Rough figures, taken from calculations and perturbed at random

Compound, Space group, Case, Functional, Remark, Result
"Hf0.5Zr0.5O2 in hafnia's polar orthorhombic form, with Hf and Zr in alternate (001) planes", -, substitutional W on the Hf site and one N atom in place of a host O atom on neighbouring sites, approximate HSE06, a level of N_O–W_Hf may be missing, binding energy of the pair in charge state +3 0.41 eV
zinc-blende GaSb, F-43m, single Te atom replacing Sb next to a single Sb vacancy, approximate HSE06, Te_Sb–v_Sb(0) can rearrange into a lower defect; the host may rearrange around Te_Sb–v_Sb(0); Te_Sb–v_Sb can rearrange into a lower defect; v_Sb(-1) can rearrange into a lower defect; v_Sb can rearrange into a lower defect, binding energy (positive if they attract) (Te_Sb(+1) + v_Sb(-1) → Te_Sb–v_Sb(0)) 0.97 eV
wurtzite AlN, -, Ca_Al-Hf_Al pair, approximate HSE06, -, binding energy (Fermi level at the conduction band's bottom) -0.2 eV
wurtzite GaN, -, complex of the Mg_Ga substitutional defect and substitutional Zn on the Ga site at nearest-neighbour separation, approximate HSE06, -, binding energy with the Fermi level at the valence band's top 0.57 eV
zinc-blende CdTe, -, Ga on Cd's site next to P on Te's site, approximate HSE06, -, binding energy (attraction positive) for Ga_Cd(+1) + P_Te(-1) → Ga_Cd–P_Te(0) 0.33 eV
"crystalline InGaZnO4, with Ga and Zn ordered in rows", -, H_i defect adjacent to the In vacancy, approximate HSE06, v_In–H_i(+2) can rearrange into a lower defect; the host may rearrange around v_In–H_i(+2); the host may rearrange around v_In(0), binding energy (positive if they attract) (v_In(0) + H_i(+1) + h⁺ → v_In–H_i(+2)) 2.22 eV
hexagonal La2O3, -, germanium at a lanthanum site paired with interstitial oxygen, approximate HSE06, some electrons of Ge_La–O_i(-5) may be the host's own; the host may rearrange around Ge_La–O_i(-5), binding energy (positive if they attract) (Ge_La(-3) + O_i(-2) → Ge_La–O_i(-5)) -0.39 eV
alpha-Al2O3, R-3c, first-neighbour pair formed by the Ga-on-Al substitution and a vacancy left by a missing O atom, approximate HSE06, -, equilibrium binding energy at mid-gap 1.53 eV
α-Ge, -, As on Ge's site next to S on Ge's site, approximate HSE06, -, binding energy of the neutral pair 0.52 eV
Si-I, -, In atom occupying a Si site beside C replacing a Si atom, approximate HSE06, -, fixed-charge binding energy for C_Si(0) + In_Si(0) → C_Si–In_Si(0) 0.78 eV
α-quartz GeO2, -, substitutional aluminum on the germanium sublattice paired with a nitrogen atom occupying an oxygen site, approximate HSE06, Al_Ge–N_O(+2) has rearranged away from the named sites; the host may rearrange around Al_Ge–N_O(+2); the host may rearrange around N_O(+2), "complex binding energy, Al_Ge(0) + N_O(+2) → Al_Ge–N_O(+2) 2.25 eV"
ZrSiO4, I41/amd, O monovacancy adjacent to a vacant Si site, approximate HSE06, v_O–v_Si can rearrange into a lower defect; v_Si can rearrange into a lower defect, binding energy (Fermi level at mid-gap) 5.52 eV
α-quartz SiO2, -, 1NN complex of N occupying one O site with Ge occupying one Si site, approximate HSE06, -, binding energy at E_F = the valence band's top -0.22 eV
zircon-type HfSiO4, -, La occupying one Hf site with an empty O lattice site as its nearest neighbour, approximate HSE06, -, binding energy (attraction positive) for La_Hf(-1) + v_O(0) → La_Hf–v_O(-1) 0.76 eV
m-HfO2, -, vacancy on the O sublattice directly beside the V_O defect, approximate HSE06, -, binding energy of the -2 complex 0.33 eV
4H-SiC, P63mc, chlorine replacing a carbon atom paired with phosphorus on the silicon site, approximate HSE06, -, "binding energy, neutral complex from neutral partners 1.13 eV"